# ML estimates for possibly hypothetical materials

AgScHfSe4 in Imma was studied in ML-r²SCAN+rVV10, where its lower limit of lattice thermal conductivity equals 0.495 W/m-K. Y7SnS6O in I4/mmm, no. 139 was studied in ML-r²SCAN+rVV10 (remark: probably metallic, and in good metals electrons carry most of the heat), where its lower limit of lattice thermal conductivity equals 0.87 W/m-K. CsY3ThNi3C9 in Pmn21, no. 31 was studied in ML-r2SCAN (remark: probably metallic, and in good metals electrons carry most of the heat), where its lower limit of lattice thermal conductivity equals 0.94 W/m-K. Within ML-r2SCAN, Ca2ScNi3As4 in P-1, no. 2 (remark: probably metallic, and in good metals electrons carry most of the heat) is found to have a lower limit of lattice thermal conductivity of 0.86 W/m-K. Within ML-r2SCAN, Gd2Ni3AuGa4 in P-4m2, no. 115 (remark: probably metallic, and in good metals electrons carry most of the heat) is found to have a lower limit of lattice thermal conductivity of 0.661 W/m-K. Within ML-r2SCAN, Hf3Ti9Al8Zn4Ni12 in P3m1, no. 156 (remark: probably metallic, and in good metals electrons carry most of the heat) is found to have a lower limit of lattice thermal conductivity of 1.22 W/m-K. Zr2CuPt in Amm2, no. 38 was studied in ML-r2SCAN (remark: probably metallic, and in good metals electrons carry most of the heat), where its lower limit of lattice thermal conductivity equals 0.688 W/m-K. Within ML-r2SCAN, Nb2Cr in I4/mmm, no. 139 (remark: probably metallic, and in good metals electrons carry most of the heat) is found to have a lower limit of lattice thermal conductivity of 0.824 W/m-K. Within ML-r²SCAN+rVV10, strontium orthostannate (Sr2SnO4) in Pbam, no. 55 is found to have a lower limit of lattice thermal conductivity of 1.13 W/m-K. BaCu3Au2 in P6/mmm, no. 191 was studied in ML-r2SCAN (remark: probably metallic, and in good metals electrons carry most of the heat), where its lower limit of lattice thermal conductivity equals 0.513 W/m-K. W4Hf3 in I4/mmm, no. 139 was studied in ML-r2SCAN (remark: probably metallic, and in good metals electrons carry most of the heat), where its lower limit of lattice thermal conductivity equals 0.724 W/m-K. Within ML-r2SCAN, LiIn13 in Fm-3c (remark: probably metallic, and in good metals electrons carry most of the heat) is found to have a lower limit of lattice thermal conductivity of 0.314 W/m-K.